Properties predicted by machine learning.

formula, space group, method, predicted VBM–CBM gap [eV]
PbHfSiO5, P-1, ML-HSE, 4.93
TaAg3S4, "P-43m, #215", ML-G0W0 with spin-orbit coupling, 3.08
H31C25NO8, "P3m1, #156", ML-HSE, 4.18
Ba3Sc2O5Te, "Fmmm, #69", ML-HSE, 2.67
MgB3H7, "P-1, #2", ML-HSE, 5.53
CuGaMoO5, "Pbca, #61", an ML model of an optimally tuned hybrid with spin-orbit coupling, 2.47
Ra3P2S8, "P-3m1, #164", ML-HSE, 2.95
Sr2InF7, "P21/c, #14", ML-HSE, 7.46
Sc8(AsO4)7(PO4), C2, ML-HSE, 5.88
TlLiNb2O8, P-3m1, ML-HSE, 2.87
C19H14F3N3, "P-1, #2", ML-HSE, 3.49
Sr2NaInO6, "Pn-3, #201", ML-HSE, 4.14
NbOBr2F, C2, ML-HSE, 2.98
CoFe(VO4)2, "P21/m, #11", ML-HSE, 2.90
WAg7As8P8, P1, ML-HSE, 0.25
CsCuTiSeS2, "Pnma, #62", ML-HSE, 0.96